Estimates from a network trained on simulations for known or invented materials.

| Crystal | Method | Remark | E [GPa] |
|---|---|---|---|
| non-crystalline In2O3–HfO2–WO3 (68.1 mol% In2O3, 20.2 mol% HfO2, 11.8 mol% WO3) | ML-r²SCAN+rVV10 | a learned potential made the glass | 106 |
| amorphous Si59C30H11 at 2.354 g/cm³ | ML-r²SCAN+rVV10 | a learned potential made the glass | 147 |